Estimated by a model fitted to DFT

Crystal  Functional  Remark  Interfacial work of separation [J m⁻²]
film of Th(110) on Fe3Al2Si4(010)  ML-r2SCAN+rVV10  -  3.38
Na(110) on top of V-terminated A15-structured V3Si(111)  ML-r2SCAN+rVV10  this method has passed no lab check, and failed one on pairs that react  1.3
P3121 Te(10-10) on Pnnm InS(010)  ML-r2SCAN+rVV10  -  0.25
film of Bi(01-12) on Ta3AlC2(0001)  ML-r2SCAN+rVV10  -  2.85
film of Ir3Si(110) on ScGe(010)  ML-r2SCAN+rVV10  -  4.79
film of LaPd3(110) on LaYO3(110)  ML-r2SCAN+rVV10  this method failed a lab check: work of separation  1.44
film of SrRuO3(100) on ScF3(110)  ML-r2SCAN+rVV10  this method failed a lab check: work of separation  2.06
film of Cr3C(010) on Pb2OClF(001)  ML-r2SCAN+rVV10  this method failed a lab check: work of separation  1.68